Task: estimate the ML-DFT (r2SCAN) result for C1 Ni2 P1 Sc1 in Cmcm.
Answer: K0 188 GPa

Q: What does ML-DFT (r2SCAN) give for Al1 Ga1 Mn2 V2 in Cmm2?
A: The K0 is 103 GPa.

Task: estimate the ML-r2SCAN+rVV10 result for Cd2 Se2 Te1 Zn1 in Cc.
Answer: K0 53 GPa

Q: What does ML-DFT (r2SCAN) give for F1 Hf1 S4 V1 in P1?
A: The K0 is 24.4 GPa.

Task: estimate the ML-r2SCAN+U result for Ac2 Ni1 O6 Ti1 in Fm-3m.
Answer: K0 178 GPa

Task: estimate the ML-DFT (r2SCAN) result for Mg1 P3 Te1 Y3 in I-43m.
Answer: K0 74 GPa

Q: What does ML-DFT (r2SCAN) give for H1 Li1 O4 S1 in C2/m?
A: The K0 is 31.4 GPa.

Q: What does ML-DFT (r2SCAN) give for Ag1 Rh2 Zr1 in I4/mmm?
A: The K0 is 184 GPa.

Q: What does ML-r2SCAN+rVV10 give for B10 Cu1 Mo1 Se4 Te8 in Cm?
A: The K0 is 45.5 GPa.

Task: estimate the ML-DFT (r2SCAN) result for Cu1 Ga1 Mn1 Zn1 in Pmmm.
Answer: K0 108 GPa

Task: estimate the ML-r2SCAN+rVV10 result for La2 Se1 Sn1 Sr2 Te2 in R-3m.
Answer: K0 46.4 GPa

Task: estimate the ML-r2SCAN+U result for As6 Cu11 O26 in P-1.
Answer: K0 86 GPa

Task: estimate the ML-DFT (r2SCAN) result for Ga1 La1 Pt2 Si1 in P4/nmm.
Answer: K0 140 GPa

Task: estimate the ML-r2SCAN+rVV10 result for Hf1 Li2 Ni3 O14 Pb4 in R32.
Answer: K0 128 GPa

Task: estimate the ML-r2SCAN+rVV10 result for Ba1 Ca4 Mo1 O24 Ti8 in C2/c.
Answer: K0 132 GPa

Q: What does ML-DFT (PBEsol) give for B1 Be1 Ti1 in Imma?
A: The K0 is 180 GPa.

Q: What does ML-DFT (r2SCAN) give for C1 N1 O1 V1 in P-6?
A: The K0 is 116 GPa.

Task: estimate the ML-r2SCAN+rVV10 result for Ag1 Sc1 Se3 Sn1 in Pnma.
Answer: K0 43.0 GPa

Q: What does ML-DFT (r2SCAN) give for Mg3 O7 Zr2 in Cmcm?
A: The K0 is 168 GPa.

Task: estimate the ML-DFT (r2SCAN) result for Al4 Pd4 Ti2 Y2 Zr1 in P4/m.
Answer: K0 117 GPa

Q: What does ML-DFT (r2SCAN) give for Ca2 Nb2 O7 in Cmcm?
A: The K0 is 141 GPa.

Q: What does ML-r2SCAN+rVV10 give for Ba2SnGeSe4 in P2/m?
A: The K0 is 48.2 GPa.

Task: estimate the ML-r2SCAN+rVV10 result for K7RbMgHg7S12 in C2/c.
Answer: K0 23.0 GPa

Q: What does ML-DFT (r2SCAN) give for Li4 S1 in Pmma?
A: The K0 is 25.0 GPa.